Estimated by a model fitted to DFT

compound  method  remark  ideal work of separation [J/m^2]
tetragonal PbClF (001)/hexagonal CdBr$_2$ (0001) [4H polytype] interface  ML-estimated r2SCAN+rVV10  -  0.19
tetragonal FePt (101)/tetragonal TmOI (001) interface  ML-estimated r2SCAN+rVV10  this method failed a lab check: work of separation  0.68
hexagonal Ru (10$\bar{1}$1)/cubic LiBr (100) interface  ML-estimated r2SCAN+rVV10  this method failed a lab check: work of separation  0.66
cubic Cr (110)/cubic Ca$_2$Ta$_2$O$_7$ (110) interface  ML-estimated r2SCAN+rVV10  this method failed a lab check: work of separation  1.02
rhombohedral HgIn (10$\bar{1}$4)/orthorhombic TcP$_3$ (100) interface  ML-estimated r2SCAN+rVV10  this method failed a lab check: work of separation  1.45
cubic RhSi (110)/orthorhombic YSi (111) interface  ML-estimated r2SCAN+rVV10  -  2.58
hexagonal ScTe (10$\bar{1}$1)/cubic TiN (100) interface  ML-estimated r2SCAN+rVV10  -  1.05
Ce (111)/Nb$_2$O$_5$ (100) interface  ML-estimated r2SCAN+rVV10  this method failed a lab check: a work of adhesion's change between two substrates  2.74
Bi (0001)/MoO$_2$ (100) interface  ML-estimated r2SCAN+rVV10  this method has passed no lab check, and failed one on pairs that react  0.57
cubic NbN (100)/monoclinic NbSe$_3$ (10$\bar{1}$) interface  ML-estimated r2SCAN+rVV10  -  0.92
P63/mmc Hf2S(0001) on Fm-3m KI(100)  ML-estimated r2SCAN+rVV10  this method failed a lab check: work of separation  0.51
monoclinic BiSe$_2$ (100)/tetragonal K$_2$MgH$_4$ (001) interface  ML-estimated r2SCAN+rVV10  -  0.35
tetragonal HgCdTe$_2$ (001) [zincblende (100)]/cubic FeSi (100) interface  ML-estimated r2SCAN+rVV10  -  1.42
hexagonal Nb$_2$AlC (0001)/tetragonal TaNi$_2$ (110) interface  ML-estimated r2SCAN+rVV10  -  5.23
rhombohedral Bi (01$\bar{1}$5)/monoclinic ZrTe$_3$ (001) interface  ML-estimated r2SCAN+rVV10  -  0.34
orthorhombic ZrSi (010)/cubic Rb$_3$AuO (110) interface  ML-estimated r2SCAN+rVV10  this method failed a lab check: work of separation  0.4
cubic NdMg$_2$ (111)/hexagonal SrIn$_2$P$_2$ (0001) interface  ML-estimated r2SCAN+rVV10  this method failed a lab check: work of separation  2.11
cubic Ir$_2$P (110)/orthorhombic Sr$_2$Nb$_2$O$_7$ (010) interface  ML-estimated r2SCAN+rVV10  this method failed a lab check: work of separation  1.02
Pm-3m NbRh3(111) on P63/mmc NbSe2(0001)  ML-estimated r2SCAN+rVV10  -  2.06
Ibam V6Si5(011) on P63/mmc Ho(10-10)  ML-estimated r2SCAN+rVV10  -  3.24
tetragonal TaO$_2$ (100)/tetragonal FeNi (100) interface  ML-estimated r2SCAN+rVV10  -  1.97
cubic TbAs (100)/tetragonal WB (001) interface  ML-estimated r2SCAN+rVV10  -  1.95
I4/mmm Sr3Ti2O7(001) on P-3m1 AgScSe2(10-10)  ML-estimated r2SCAN+rVV10  -  0.44
hexagonal Hf$_2$S (0001)/hexagonal Pd$_2$Ge (10$\bar{1}$0) interface  ML-estimated r2SCAN+rVV10  -  4.18